Estimated by a model fitted to DFT

BaCu2S2(100) grown on CaSe(100) by ML-estimated r²SCAN+rVV10 → separation work 0.99 J/m2
TaAs(103) grown on ScNi2(100) by ML-estimated r²SCAN+rVV10 → separation work 2.94 J/m2
NbAu2(10-11) grown on PbSb2O6(10-12) by ML-estimated r²SCAN+rVV10 (remark: this method failed a lab check: work of separation) → separation work 2.1 J/m2
TiAl3(001) grown on ZnGeP2(100) by ML-estimated r²SCAN+rVV10 (remark: this method failed a lab check: work of separation) → separation work 2.48 J/m2
AcH2(110) grown on hexagonal La(0001) by ML-estimated r²SCAN+rVV10 → separation work 1.59 J/m2
Ir3Si(101) grown on SrSb2O6(11-20) by ML-estimated r²SCAN+rVV10 (remark: this method failed a lab check: work of separation) → separation work 2.34 J/m2
ScB12(111) grown on ScAs(100) by ML-estimated r²SCAN+rVV10 → separation work 2.42 J/m2
Al3Sc(111) on LaScO3(100) (orthorhombic perovskite structure) by ML-estimated r²SCAN+rVV10 (remark: this method failed a lab check: a work of adhesion's change between two substrates) → ideal work of separation (W_sep) 1.32 J/m2
Ir(111) grown on Cu(110) by ML-estimated r²SCAN+rVV10 → separation work 3.87 J/m2
P4/mmm TiAl(110) on P-3m1 Pr2O2S(0001) by ML-estimated r²SCAN+rVV10 (remark: this method failed a lab check: work of separation) → separation work 1.33 J/m2
TiSi-ended Ti5Si3(10−11) with a Zn(0001) overlayer by ML-estimated r²SCAN+rVV10 (remark: this method has passed no lab check, and failed one on pairs that react) → ideal work of separation (W_sep) 2.43 J/m2
hexagonal ZnS(0001)A [4H polytype] grown on La3TaO7(110) by ML-estimated r²SCAN+rVV10 → separation work 1.48 J/m2
MnPt(001) grown on CoGe2(111) by ML-estimated r²SCAN+rVV10 → separation work 3.46 J/m2
bcc W(100) grown on Mg2Si(110) by ML-estimated r²SCAN+rVV10 (remark: this method failed a lab check: work of separation) → separation work 2.94 J/m2
Sr4P2O(101) grown on BaNiO3(10-10) by ML-estimated r²SCAN+rVV10 → separation work 1.31 J/m2
Fd-3m LuIr2(110) on Cmc21 Zn2PN3(100) by ML-estimated r²SCAN+rVV10 (remark: this method failed a lab check: work of separation) → separation work 2.35 J/m2